BaCu₂AsS₄ (I222)
functional: ML-r²SCAN
bulk modulus B0: 40.8 GPa